- P6/mmm AlB2(0001) on R-3 CaSnO3(0001): ML-r²SCAN+rVV10 with HSE06 band edges (remark: this method failed a lab check) electron injection barrier 2.9 eV
- Sr3Ti2O7(001) (I4/mmm) covered by Mo5Si3(110) (I4/mcm): ML-r²SCAN+rVV10 with HSE06 band edges (remark: this method failed a lab check) electron injection barrier 0.1 eV